Within ML-DFT-r2SCAN, Sc2IrO5 (Cmcm) is found to have a bare plasma frequency ωpl of 1.2 eV.
Within ML-DFT-r2SCAN, La2Ag6Ga3 (P-62m) is found to have a bare plasma frequency ωpl of 3.5 eV.
monoclinic Cu2Mg2Pd3Ru (C2/m, #12) was studied in ML-DFT-r2SCAN, where its bare plasma frequency ωpl equals 3.6 eV.
Within ML-r2SCAN+rVV10, monoclinic Co3S5Ti (Cm, #8) is found to have a bare plasma frequency ωpl of 1.1 eV.
cubic Al2BIr6 (Fm-3m, #225) was studied in ML-DFT-r2SCAN, where its bare plasma frequency ωpl equals 4.6 eV.
Within ML-r2SCAN+rVV10, orthorhombic AgBi6PdSr4 (Pmm2, #25) is found to have a bare plasma frequency ωpl of 3.7 eV.
Within ML-r2SCAN+rVV10, monoclinic IrLa3NTe (P21/m, #11) is found to have a bare plasma frequency ωpl of 1.9 eV.
Within ML-DFT-r2SCAN, Mg3MnAg12Au6 (P-4m2) is found to have a bare plasma frequency ωpl of 6.1 eV.
Within ML-DFT-r2SCAN, rhombohedral Fe9LaV2 (R-3m, #166) is found to have a bare plasma frequency ωpl of 2.8 eV.
Within ML-DFT-r2SCAN, Sr12Au5Ag (Immm) is found to have a bare plasma frequency ωpl of 2.0 eV.
Within ML-r2SCAN+rVV10, rhombohedral SSb4Tl2 (R-3m, #166) is found to have a bare plasma frequency ωpl of 1.4 eV.
Within ML-DFT-r2SCAN, monoclinic CsInPt2 (C2/c, #15) is found to have a Drude plasma frequency calculated with r2SCAN of 3.5 eV.
Within ML-DFT-r2SCAN, rhombohedral AuBa2Ge4Zn3 (R3m, #160) is found to have a bare plasma frequency ωpl of 4.0 eV.
Within ML-DFT-r2SCAN, TaNiGa (Imma) is found to have a bare plasma frequency ωpl of 3.3 eV.
monoclinic Mg2Ru2Si (C2/c, #15) was studied in ML-DFT-r2SCAN, where its bare plasma frequency ωpl equals 2.1 eV.
Within ML-DFT-r2SCAN, orthorhombic Ca5LaPd6 (Cmmm, #65) is found to have a bare plasma frequency ωpl of 3.9 eV.
rhombohedral GeLa4Te3 (R-3m, #166) was studied in ML-r2SCAN+rVV10, where its bare plasma frequency ωpl equals 3.1 eV.
Within ML-DFT-r2SCAN, hexagonal InN27Sc2Ti19 (P63/mmc, #194) is found to have a bare plasma frequency ωpl of 1.8 eV.
orthorhombic Au24BeSc3 (C222, #21) was studied in ML-DFT-r2SCAN, where its bare plasma frequency ωpl equals 4.3 eV.
Within ML-DFT-r2SCAN, Mg4Ir7Si6 (Im-3m) is found to have a bare plasma frequency ωpl of 2.9 eV.
Ca2Pt5Si2 (P4/mmm) was studied in ML-DFT-r2SCAN, where its bare plasma frequency ωpl equals 3.8 eV.
Within ML-DFT-r2SCAN, Zr2Rh3Cu (P63/mmc) is found to have a bare plasma frequency ωpl of 3.3 eV.
Within ML-DFT-r2SCAN, La2Ir4GeP3 (P-4m2) is found to have a bare plasma frequency ωpl of 3.4 eV.
rhombohedral Co6Cu2La3PtY8 (R-3m, #166) was studied in ML-DFT-r2SCAN, where its bare plasma frequency ωpl equals 2.2 eV.
MoHg7P12N (P63) was studied in ML-r2SCAN+rVV10, where its bare plasma frequency ωpl equals 1.7 eV.
Within ML-DFT-r2SCAN, hexagonal As2Ga3In3Rh (P-62m, #189) is found to have a bare plasma frequency ωpl of 4.6 eV.
Ta6Mn5InSn4Ru (Cmmm) was studied in ML-DFT-r2SCAN, where its bare plasma frequency ωpl equals 2.3 eV.
Within ML-DFT-r2SCAN, La2ScNi4Zn3 (P-4m2) is found to have a bare plasma frequency ωpl of 3.5 eV.
monoclinic CaN5Ti2V2 (C2/m, #12) was studied in ML-DFT-r2SCAN, where its bare plasma frequency ωpl equals 2.2 eV.
Within ML-DFT-r2SCAN, monoclinic Mg2N2Sc4SeSi3 (P2/m, #10) is found to have a bare plasma frequency ωpl of 3.0 eV.
rhombohedral Al13Mg16 (R3m, #160) was studied in ML-DFT-r2SCAN, where its bare plasma frequency ωpl equals 4.0 eV.
monoclinic Ni8PdZn3 (P2, #3) was studied in ML-DFT-r2SCAN, where its bare plasma frequency ωpl equals 4.1 eV.